Machine-learning estimates, not calculations

ML-predicted HSE06 predicts that a nearest-neighbor pair of a Mg_Ga substitution and hafnium replacing a gallium atom in wurtzite GaN [P63mc] has a binding energy when E_F lies at the valence band's top of 0.41 eV.
ML-estimated HSE06 predicts that Te at an O site paired with an extra, interstitial N atom in bixbyite In2O3 [Ia-3] (remark: shallow levels aren't counted) has a transition level above valence band (0/-1) of 2.18 eV.
ML-predicted HSE06 predicts that the Mo_Zr substitutional defect with the V_O defect as its nearest neighbour in monoclinic ZrO2 [P21/c] (remark: shallow levels aren't counted) has a 0/-1 level, VBM-referenced of 4.43 eV.
ML-HSE06 gives the H_i defect with substitutional W on the Hf site as its nearest neighbour in polar orthorhombic HfO2 a pair binding energy (W_Hf(+2) + H_i(+1) → W_Hf–H_i(+3)) of -0.07 eV.
ML-HSE06 gives the 1NN complex of an empty Ga lattice site with an interstitial Co atom in zinc-blende GaAs [F-43m] a binding energy (attraction positive) for v_Ga(-3) + Co_i(+1) → v_Ga–Co_i(-2) of 1.58 eV.
estimated HSE06 predicts that a complex of Se on the N site and a vacant Al site in 2H-AlN (remark: shallow levels aren't counted) has a transition level for +3/+2 relative to the VBM of 0.07 eV.
ML-r2SCAN gives Si-site H with an adjacent Si vacancy, q = -1 in 4H-SiC a migration enthalpy of 4.26 eV.
ML-estimated HSE06 gives the first-neighbour pair formed by Pt on the Ge sublattice and a single F interstitial in alpha-Ge a binding energy evaluated at mid-gap of 0.55 eV.
ML-DFT-HSE06 predicts that a pair made of vanadium at an interstitial site and H at an interstitial site in α-Al2O3 [R-3c, rhombohedral] (remark: shallow levels aren't counted) has a (+1/+2) double donor level above the valence band of 4.43 eV.
ML-HSE06 gives the N_i-O_i complex in low quartz (SiO2) a fixed-charge binding energy for N_i(+1) + O_i(0) → N_i–O_i(+1) of 2.35 eV.
surrogate HSE06 gives Cr at an interstitial site paired with the Be_Ga substitutional defect at nearest-neighbour distance in β-Ga2O3 a binding energy (positive if they attract) (Fermi level at the host's own trapped hole's level) of 1.25 eV.
ML-predicted HSE06 gives substitutional Au on the C sublattice paired with a Co_i interstitial in C [Fd-3m] a neutral binding energy of 5 eV.